Learned estimates of DFT results (not simulated directly).

* SiTeS (space group P3m1): ML-r²SCAN+rVV10 imaginary part of the dielectric constant due to interband transitions at 1.25 eV 3.57
* KHgSnBr5 (space group P2_12_12_1): ML-r²SCAN+rVV10 E(VB) − E(VB−1) 0.004 eV
* Sc4In3NiB2Ir2Rh3 (space group R3m): ML-r2SCAN ρ 9.3 g/cm3
* HfMoC2 (space group R-3m): ML-r2SCAN ε2 at 633 nm 16.8
* LaMg8In8N4 (space group C2/m): ML-r2SCAN elastic constant C44 30.6 GPa
* CoRu2Sn3 (space group P4/mmm): ML-r2SCAN elastic constant C66 73.8 GPa
* Sc3MgIn4 (space group I4/mmm): ML-r²SCAN+rVV10 DOS(EF) 0.479 per eV per atom
* Ca4Ag3As8Au (space group P4/nmm): ML-r2SCAN small-sphere absorption in water over the 700–1350 nm range 5.06 μm²/μm³
* C12H17AlK4O18 (space group P-1): ML-r²SCAN+rVV10 estimated minimum direct band gap 5.14 eV
* Zr4Cu5In (space group Pmmn): ML-r2SCAN Debye-averaged speed of sound 2.60 km s⁻¹
* SrBaZrO4 (space group I4mm): ML-r²SCAN shifted to the HSE06 gap no(589 nm) 1.97
* Fr2SrF4 (space group Pbam): ML-r²SCAN + SOC Eg (r2SCAN+SOC) 5.48 eV